Estimated by a model fitted to DFT

formula; space group; case; theory; result
Si2N2O; Cmc21; 0 state of Sn_i, orthorhombic; ML-predicted r2SCAN; migration enthalpy 0.86 eV
ZnTe; F-43m; Pt migration by the interstitial mechanism, zinc-blende, charge +1; ML-r2SCAN; migration barrier 0.41 eV
TiN; Fm-3m; Na on the N site paired with a N vacancy, rock-salt; surrogate r2SCAN; kinetic barrier to long-range diffusion 3.97 eV
polar orthorhombic HfO2; -; interstitial Cd carrying total charge +2; ML-predicted r2SCAN; migration enthalpy 1.53 eV
Al2O3; C2/m; interstitial sulfur diffusion, θ-phase, charge +2; ML-estimated HSE06; migration energy 0.7 eV
quartz-type GeO2; -; diffusing Pt interstitials in the +1 charge state; surrogate r2SCAN; migration barrier 0.75 eV
SnO; P4/nmm; interstitial S carrying total charge +2, tetragonal; ML-predicted HSE06; rate-limiting migration barrier 1.23 eV
4H-SiC; -; Cl_Si–V_Si pair in the +1 charge state; ML-estimated r2SCAN; migration barrier 5.47 eV
C; -; Ga atom at an interstitial site in the -1 charge state, diamond-cubic; estimated r2SCAN; migration barrier 4.13 eV
ZrO2; P21/c; interstitially diffusing Zn, q = +2, monoclinic; ML-r2SCAN; rate-limiting migration barrier 2.16 eV
hexagonal La2O3; -; Pd in interstitial configuration in the +2 charge state; ML-predicted HSE06; migration enthalpy 1.5 eV